Estimates, from a fitted model

entry: Y2CaTe4 | ML-estimated band gap | 1.71 eV